ML-r2SCAN meta-GGA predicts that ZnSbSe in No. 166 (remark: without LO-TO splitting) has a top zone-centre optical mode of 223 1/cm.

ML-HSE06 hybrid DFT gives amorphous Al53As44La3 oxide (remark: a learned potential made the glass) an estimated electronic band gap taking tail states into account of 4.91 eV.

ML-r2SCAN+rVV10 predicts that amorphous Te oxynitride with 27% N (remark: a learned potential made the glass) has a volumetric mass density of 5.39 g/cc.

ML-RPBE predicts that the (100) surface of Ba4Ti4O11 in Amm2 has an Ead of C using RPBE of 3.75 eV.

ML-r2SCAN on a learned potential's paths gives copper diffusion via vacancies in copper titanium oxide Cu₂Ti₃O₈ in No. 212 (ion charge: 2, path: the easiest) a diffusion barrier of 0.95 eV.

ML-r2SCAN+rVV10 with HSE06 band edges gives orthorhombic FeP₂(010) on top of orthorhombic Sr₂Ge(100) a band offset VBM(film) − VBM(substrate) of -0.81 eV.

ML-r2SCAN+rVV10 predicts that Fm-3m ZrN(100) on P-3m1 CaZn2As2(0001) (remark: this method failed a lab check) has an interface separation energy of 1.23 J m-2.

ML-G0W0 with spin-orbit coupling gives the barium tantalum oxide Ba₄Ta₂O₉ in No. 165 an estimated bandgap of 5.84 eV.

ML-r2SCAN+rVV10 gives the (01-15) surface of AgRhO2 in R-3m a surface energy per unit area of 1.65 J m-2.

ML-r2SCAN+rVV10 gives C₁₆H₁₂CuN₄O₄ in No. 15 a shear elastic modulus of 7.3 GPa.

ML-r2SCAN+rVV10 with HSE06 band edges predicts that LaAlO₃(10−10) (rhombohedral perovskite structure) with an Al₃Sc(111) overlayer has an electron Schottky barrier of 1.34 eV.

ML-r2SCAN meta-GGA predicts that a-Al₂O₃ with a Ta₃Pd overlayer (remark: a learned potential made the glass) has a work of separation with slabs frozen at the interface geometry of 2.45 J m-2.

ML-r2SCAN+rVV10 gives HfHSeBr in No. 160 a conduction-band effective mass of 0.82 m₀.

ML-r2SCAN meta-GGA gives the (105) surface of Ni2GeO4 in Imma a r2SCAN-calculated hydrogen adsorption energy ΔE_H of -1.05 eV.

ML-r2SCAN meta-GGA predicts that Ga2Si3P in Pmm2 has a ΔHf of -0.17 eV per atom.

ML-r2SCAN meta-GGA gives CaGa2SiO6 in P-1 a hole effective mass of 5.7 m₀.

ML-r2SCAN meta-GGA gives the lanthanum uranium silicide LaUSi₄ in No. 123 a ΔHf of -0.45 eV per atom.

ML-r2SCAN+rVV10 predicts that Be2Ga2Se3S2 in P-3m1 (remark: without LO-TO splitting) has a top zone-centre optical mode of 692 1/cm.

ML-r2SCAN meta-GGA gives the (011) surface of dimagnesium silicide in No. 62 an E_vac − EF of 3.42 eV.

ML-r2SCAN+rVV10 with HSE06 band edges predicts that LiYF₄(112) (scheelite structure) with an Ir(001) overlayer has an electron Schottky barrier of 4.86 eV.

ML-r2SCAN meta-GGA gives Zr2Mn4Nb2Al5O8 in P4/mmm a ΔHf of -2.06 eV per atom.

ML-r2SCAN+rVV10 with HSE06 band edges gives V_{S} in calcium monosulfide in No. 225 (remark: further charges may be stable) a donor level (+/0) above Ev of 2.69 eV.

an ML model of a dielectric-dependent hybrid + SOC gives the Ba₀.₅Pb₀.₅TiO₃–Ba₀.₅Ca₀.₅ZrO₃ heterointerface, (001) orientation, at the in-plane lattice constant of Sr₀.₅Ca₀.₅SnO₃ (remark: this method failed a lab check) a band offset VBM(first layer) − VBM(second layer) of 1.31 eV.

an ML model of a dielectric-dependent hybrid + SOC predicts that the β-Al₁.₂₅In₀.₅Ga₀.₂₅O₃–β-(Al₀.₆₂₅Ga₀.₃₇₅)₂O₃ heterointerface, (010) orientation, at the in-plane lattice constant of β-Al₁.₂₅Ga₀.₇₅O₃ (remark: this method failed a lab check) has a band offset CBM(second layer) − CBM(first layer) of 1.10 eV.